crystal & symmetry & method & remark & result \\
\hline
Er₂OSe₂ & P2₁/c & ML-r2SCAN & - & electron band mass 2.3 mₑ \\
Al(100)/monolayer WSSe (Se side down) junction & - & ML-r²SCAN+rVV10 with HSE06 band edges & this method failed a lab check & electron Schottky barrier 1.1 eV \\